Surrogate-model predictions

When a complex of chlorine replacing an oxygen atom and tungsten substituting for strontium in tetragonal SrTiO3 is calculated with ML-estimated HSE06, the binding energy (positive if they attract) (Cl_O(+1) + W_Sr(+3) → Cl_O–W_Sr(+4)) is 0.05 eV. When B on Cu's site next to W on Cu's site in cuprite Cu2O is calculated with ML-estimated HSE06, the binding energy of the complex formed via B_Cu(+1) + W_Cu(+1) → B_Cu–W_Cu(+2) is -0.28 eV. When substitutional Hf on the Y site paired with substitutional Nb on the Y site at nearest-neighbour distance in bixbyite Y2O3 is calculated with ML-estimated HSE06, the pair binding energy at total charge +2 is -0.1 eV. When B at an In site next to a Cd atom occupying an In site in zinc-blende InP [F-43m] is calculated with estimated HSE06, the energy gain upon B_In(0) + Cd_In(-1) → B_In–Cd_In(-1) is 0.04 eV.